# A fitted model's guesses for known or invented materials (not first-principles results)

ML-r2SCAN meta-GGA run on Pb2SrO5 (Pnma), (101) surface finished: isotropic part of the surface stress tensor (positive for tension) = 0.72 N/m
ML-r2SCAN meta-GGA run on ZrWRhSn2 (I-4m2, #119), (0 0 1) slab finished: isotropic part of the surface stress tensor (positive for tension) = 1.27 N/m
ML-r2SCAN meta-GGA run on Sc5HfN4 (C2/m), (001) surface finished: isotropic part of the surface stress tensor (positive for tension) = 0.56 N/m
ML-r2SCAN meta-GGA run on Ho2RhC4 (Ibam), (011) surface finished: isotropic part of the surface stress tensor (positive for tension) = 0.37 N/m